| formula | space group | system | functional | remark | result |
|---|---|---|---|---|---|
| amorphous Pb29Se61As7In3 | - | - | ML-r2SCAN+rVV10 | a learned potential made the glass | volumetric mass density 6.2 g/cm3 |
| In0.25Al0.75P/Al0.5Ga0.5As0.875P0.125 on In0.25Al0.75P(001) | - | - | ML-HSE06 with spin–orbit coupling | this method failed a lab check | conduction band offset (second layer relative to the first layer) 0.3 eV |
| Pm-3m TiIr3(100) on Fm-3m MgSe(100) | - | - | ML-r2SCAN+rVV10 with HSE06 band edges | this method failed a lab check | electron Schottky barrier 0.3 eV |
| GaAgTeO | I-42d | neutral Ag vacancy, Ag-rich | ML-r2SCAN+rVV10 | - | E<sub>form</sub> 0.2 eV |
| monoclinic Na<sub>21</sub>OTe<sub>16</sub> | Pm, #6 | - | ML-r²SCAN | - | incompressibility 19 GPa |
| K2Y2PaSe6 | C2/m | - | ML-r2SCAN+rVV10 | - | enthalpy of formation -1.9 eV per atom |
| TiMoB4 | P6/mmm | - | ML-r2SCAN+rVV10 | - | predicted E<sub>gap</sub> 0.0 eV |
| trigonal Ag<sub>3</sub>Au<sub>3</sub>Si<sub>3</sub>Y<sub>2</sub> | P-31m, #162 | - | ML-r²SCAN | - | enthalpy of formation -0.4 eV per atom |
| cubic AlP(110)/monoclinic V<sub>2</sub>Se<sub>9</sub>(110) heterojunction | - | - | ML-r2SCAN+rVV10 with HSE06 band edges | - | valence band offset (film relative to the substrate) -0.5 eV |
| Ca2LaAl3Ni2Pt4 | Pmma | - | ML-r²SCAN | - | resistivity ρ at 300 K 26 μΩ cm |
| rhombohedral CaPd<sub>2</sub>Sn | R-3m, #166 | (11-23) surface | ML-r²SCAN | - | work function φ 3.6 eV |
| Ru<sub>3</sub>Ti/Al<sub>2</sub>O<sub>3</sub>, with 4.5 O/nm² at the interface | - | - | ML-r²SCAN | a learned potential made the glass; this method failed a lab check | effective workfunction Φ<sub>eff</sub> 4.8 eV |